Estimates for ideal, clean interfaces

| crystal | theory | remark | W_sep [J/m2] |
|---|---|---|---|
| cubic C (100) with a cubic RbF (100) overlayer | ML-r²SCAN+rVV10 | - | 0.39 |
| hexagonal LiPd (0001) with a hexagonal Pr (0001) overlayer | ML-r²SCAN+rVV10 | - | 2.98 |
| β-CdUO₄ (010) with a cubic SrS (100) overlayer | ML-r²SCAN+rVV10 | - | 0.6 |
| rhombohedral Bi₂GeTe₄ (0001) with a trigonal PtSe₂ (0001) overlayer | ML-r²SCAN+rVV10 | this method failed a lab check: work of separation | 0.29 |
| rhombohedral MgPdF₆ (011̄2) with a tetragonal W₅Si₃ (101) overlayer | ML-r²SCAN+rVV10 | this method failed a lab check: work of separation | 4.47 |
| tetragonal NbP (103) with an orthorhombic PtGe (101) overlayer | ML-r²SCAN+rVV10 | - | 2.24 |
| tetragonal NiSi₃P₄ (100) with a cubic Rb₂TeCl₆ (100) overlayer | ML-r²SCAN+rVV10 | - | 0.35 |
| Fm-3m CeO2(111) on P-3m1 CaCd2As2(0001) | ML-r²SCAN+rVV10 | - | 0.65 |
| cubic YP (100) with a monoclinic Ni₃Sn₄ (001) overlayer | ML-r²SCAN+rVV10 | - | 1.24 |
| cubic BeS (110) with a C15 ScNi₂ (111) overlayer | ML-r²SCAN+rVV10 | this method failed a lab check: work of separation | 1.43 |
| tetragonal TaO₂ (100) with a bcc Mo (100) overlayer | ML-r²SCAN+rVV10 | - | 2.39 |
| orthorhombic Ta₃N₅ (110) with a tetragonal TaO₂ (100) overlayer | ML-r²SCAN+rVV10 | this method failed a lab check: work of separation | 1.56 |
| hexagonal Ho (101̄1) with a hexagonal Nb₂AlC (0001) overlayer | ML-r²SCAN+rVV10 | - | 3.38 |
| cubic Ca (100) with a cubic YB₁₂ (110) overlayer | ML-r²SCAN+rVV10 | - | 2.6 |
| cubic OsSi (110) with a tetragonal NbAs (001) overlayer | ML-r²SCAN+rVV10 | this method failed a lab check: work of separation | 4.61 |
| orthorhombic VB (111) with a rhombohedral Ni₃Se₂ (101̄1) overlayer | ML-r²SCAN+rVV10 | - | 2.4 |
| orthorhombic PtO₂ (100) with a hexagonal YCu₅ (112̄1) overlayer | ML-r²SCAN+rVV10 | this method failed a lab check: work of separation | 4.23 |
| tetragonal SnO₂ (101) with an orthorhombic Pd₃B (010) overlayer | ML-r²SCAN+rVV10 | this method failed a lab check: work of separation | 2.01 |
| Pm-3m TmTl(100) on C2/c GdNbO4(110) | ML-r²SCAN+rVV10 | this method failed a lab check: work of separation | 2.05 |
| hexagonal Ti₂AlC (0001) with a cubic PrB₆ (111) overlayer | ML-r²SCAN+rVV10 | - | 3.87 |
| hexagonal Pm (0001) with a monoclinic TaSb₂ (201̄) overlayer | ML-r²SCAN+rVV10 | - | 2.36 |
| Heusler Co₂MnSn (111) with a Td-WTe₂ (001) overlayer | ML-r²SCAN+rVV10 | - | 1.57 |
| TiAl (101)/C49-type TiSi₂ (111) interface | ML-r²SCAN+rVV10 | this method has passed no lab check, and failed one on pairs that react | 3.19 |
| sulvanite-type Cu₃VSe₄ (110) with a C15 ZrW₂ (110) overlayer | ML-r²SCAN+rVV10 | this method failed a lab check: work of separation | 2.96 |